Estimated by a model fitted to DFT

ML-estimated hybrid DFT (HSE06) run on HZO (Pc), Ga-on-Hf substitution paired with Li at an interstitial site, an ordered alloy (remark: shallow levels aren't counted) finished: (1+/0) donor level above the valence band = 0.61 eV
surrogate hybrid DFT (HSE06) run on wurtzite AlN (P63mc), Ca on Al's site next to Sn on Al's site (remark: shallow levels aren't counted) finished: (1+/0) donor level above the valence band = 0.66 eV
ML-estimated hybrid DFT (HSE06) run on anatase titania (I41/amd), Ga-on-Ti substitution paired with Mn at an interstitial site finished: E_bind for n-type limit, EF = Ec (isolated defects minus complex) = 0.24 eV
ML-predicted hybrid DFT (HSE06) run on rutile stannic oxide, P-on-Sn substitution paired with a W-on-Sn substitution finished: E_bind for (P(Sn)-W(Sn))^••• formed from P(Sn)^• + W(Sn)^•• (isolated defects minus complex) = -0.14 eV
ML-predicted hybrid DFT (HSE06) run on bixbyite In2O3 (Ia-3), Ge on In's site next to Sb on In's site finished: E_bind for (Ge(In)-Sb(In))^••• formed from Ge(In)^• + Sb(In)^•• (isolated defects minus complex) = -0.58 eV
estimated hybrid DFT (HSE06) run on diamond cubic Si (Fd-3m), Sb on Si's site next to Se on Si's site (remark: shallow levels aren't counted) finished: (2+/1+) double donor level above the valence band = 0.02 eV
estimated hybrid DFT (HSE06) run on HfO2 (Pca21), B on Hf's site next to C on O's site finished: E_bind for Fermi level at the host's own trapped hole's level (isolated defects minus complex) = 2.57 eV
estimated DFT (r2SCAN) run on germanium (Fd-3m), Ni diffusing interstitially, diamond-cubic, +1 charge state finished: migration barrier = 0.12 eV
ML-estimated hybrid DFT (HSE06) run on alpha-quartz silicon dioxide (P3221), B-on-Si substitution paired with an Y-on-Si substitution finished: E_bind for (B(Si)-Y(Si))′′ formed from B(Si)′ + Y(Si)′ (isolated defects minus complex) = -0.58 eV
estimated hybrid DFT (HSE06) run on 4H-silicon carbide, F-on-C substitution paired with a S-on-C substitution finished: E_bind for p-type limit, EF = Ev (isolated defects minus complex) = -2.06 eV
ML-estimated hybrid DFT (HSE06) run on 2H-tungsten diselenide, O-on-Se substitution paired with a Ti-on-W substitution finished: E_bind for EF = Ev + Eg/2 (isolated defects minus complex) = 0.32 eV
ML-estimated hybrid DFT (HSE06) run on 2H-tungsten disulphide (P63/mmc), Sr-on-W substitution paired with Na at an interstitial site finished: E_bind for (Sr(W)-Na(i))^× formed from Sr(W)′ + Na(i)^• (isolated defects minus complex) = 0.7 eV
surrogate hybrid DFT (HSE06) run on disilicon dinitride oxide (Cmc21), Sn diffusing interstitially, orthorhombic, +2 charge state finished: migration barrier = 0.93 eV
ML-estimated hybrid DFT (HSE06) run on zinc-blende gallium antimonide (F-43m), Fe-on-Ga substitution paired with a K-on-Ga substitution finished: E_bind for (Fe(Ga)-K(Ga))′ formed from Fe(Ga)′ + K(Ga)^× (isolated defects minus complex) = 0.2 eV
estimated hybrid DFT (HSE06) run on zinc-blende indium(III) phosphide, As-on-In substitution paired with Ni at an interstitial site (remark: shallow levels aren't counted) finished: (1+/0) donor level above the valence band = 0.71 eV
estimated hybrid DFT (HSE06) run on monoclinic gallia, N-on-O substitution paired with a Ta-on-Ga substitution finished: E_bind for neutral pair from neutral constituents (isolated defects minus complex) = 1.99 eV
ML-estimated hybrid DFT (HSE06) run on A-lanthanum(III) oxide, N-on-O substitution paired with Mn at an interstitial site (remark: shallow levels aren't counted) finished: (3+/2+) triple donor level below the conduction band = 3.49 eV
estimated hybrid DFT (HSE06) run on α-aluminium oxide, Ta-on-Al substitution paired with Li at an interstitial site finished: E_bind for (Ta(Al)-Li(i))′′ formed from Ta(Al)′ + Li(i)′ (isolated defects minus complex) = 2.24 eV
surrogate DFT (r2SCAN) run on beryllia (P63mc), vacancy-mediated Ta diffusion on the Be sublattice, wurtzite, -2 charge state finished: migration barrier = 2.36 eV
ML-hybrid DFT (HSE06) run on scandium(III) oxide (Ia-3), Pd diffusing interstitially, bixbyite, +2 charge state finished: migration barrier = 1.87 eV
ML-estimated hybrid DFT (HSE06) run on zinc-blende gallium(III) arsenide (F-43m), La-on-Ga substitution paired with a Na-on-Ga substitution (remark: shallow levels aren't counted) finished: (0/1−) acceptor level above the valence band = 0.26 eV
ML-hybrid DFT (HSE06) run on tetragonal SrTiO3 (I4/mcm), Re on Sr's site next to Zn on Sr's site (remark: shallow levels aren't counted) finished: (5+/4+) transition level above the valence band = 0.21 eV
ML-predicted hybrid DFT (HSE06) run on zinc(II) sulfide (F-43m), vacancy-mediated Hf diffusion on the Zn sublattice, zinc-blende, -2 charge state finished: migration barrier = 1.67 eV
ML-DFT (r2SCAN) run on niobium metal (Im-3m), vacancy-mediated Au diffusion on the Nb sublattice, bcc finished: migration barrier = 1.23 eV
ML-hybrid DFT (HSE06) run on IGZO (P2/m), Mg-on-Ga substitution paired with F at an interstitial site, an ordered alloy finished: E_bind for neutral pair from neutral constituents (isolated defects minus complex) = 0.98 eV
ML-predicted hybrid DFT (HSE06) run on yttrium trifluoride (Pnma), Sn diffusing interstitially, orthorhombic, neutral finished: migration barrier = 0.76 eV
ML-hybrid DFT (HSE06) run on sphalerite-type cadmium telluride, Fe-on-Cd substitution paired with a Re-on-Cd substitution finished: E_bind for neutral pair from neutral constituents (isolated defects minus complex) = -0.14 eV
ML-predicted hybrid DFT (HSE06) run on SiGe (F-43m), S migration by the interstitial mechanism, ordered zinc-blende, charge +2 finished: migration barrier = 1.33 eV
surrogate DFT (r2SCAN) run on yttrium aluminum garnet (Ia-3d), W diffusing interstitially, garnet, +3 charge state finished: migration barrier = 1.51 eV
estimated hybrid DFT (HSE06) run on zincite (zinc(II) oxide), Cd-on-Zn substitution paired with a Na-on-Zn substitution (remark: shallow levels aren't counted) finished: (0/1−) acceptor level above the valence band = 0.88 eV
estimated hybrid DFT (HSE06) run on wurtzite GaN (P63mc), O on N's site next to interstitial Cu finished: E_bind for neutral pair from neutral constituents (isolated defects minus complex) = 1.18 eV
estimated hybrid DFT (HSE06) run on ZnTe (F-43m), Ga on Zn's site next to P on Zn's site finished: E_bind for neutral pair from neutral constituents (isolated defects minus complex) = 1.59 eV